Machine-learning estimates, not calculations

Formula; Case; Method; Binding energy (positive if they attract) (Fermi level at the host's own trapped hole's level) [eV]
β-Ga2O3; substitutional beryllium on the gallium sublattice next to a chromium interstitial; surrogate HSE06; 1.25